Throughout this document, values are a machine-learned model's estimates of what the named functional would produce, not calculations or measurements. Some random noise has been added.

For As substituting for Si at the interface of WSi2 on SiGe(110) (remark: an idealized interface), we find the surrogate r2SCAN interface segregation energy to be about -0.97 eV.
The surrogate r2SCAN prediction for the best-site segregation energy (interface minus semiconductor interior) of Bi on a host lattice site at the Ge(001) face beneath a layer of Tl (remark: an idealized interface) is about -1.6 eV.
Going by surrogate HSE06, the pair stabilization energy (energy saved by combining two neutral defects into a neutral complex) for the 1NN complex of interstitial Ni with a single Li interstitial in Ge (Fd-3m) should be 0.91 eV.
[surrogate r2SCAN] The bulk-to-interface transfer energy (dopant energy at the best interface site minus that in the semiconductor) for a single B interstitial where TiSe meets Si(001) (remark: an idealized interface) is -2.63 eV.
Surrogate r2SCAN relaxed work of separation for TiN(001) on TiB(210) (FeB structure) with 6.4 atoms/nm² of N between them (remark: not checked against measurements): 0.0 J/m².
For the Be(0001)/rhombohedral MoB2-type MoB2(10-14) junction incorporating 11.4 atoms of Cl per square nanometre (remark: not checked against measurements), surrogate r2SCAN gives the relaxed work of separation as 0.7 J/m2.
If surrogate r2SCAN+rVV10 is used for Au(001) bonded to zircon-type HfSiO4(100) with O at a dose of 2.6e14 cm^-2 in between (remark: this method failed a lab check: a work of adhesion's change between two substrates), the resulting work of separation is about 1.2 J/m².
